Estimates for ideal, clean interfaces

the orthorhombic PtSi (100)/cubic CuS2 (100) interface was studied in estimated r2SCAN+rVV10, where its work of separation (WoS) equals 1.24 J/m^2.
the orthorhombic RuB2 (110)/cubic BaMoO3 (100) interface was studied in estimated r2SCAN+rVV10, where its work of separation (WoS) equals 2.15 J/m^2.